- ordered Cd₀.₈Zn₀.₂O [R3m]: ML-r²SCAN valence-band hole effective mass 2.04 m_0
- Te₂MoBr₈O₅ [P1]: ML-r²SCAN+rVV10 valence-band hole effective mass 2.83 m_0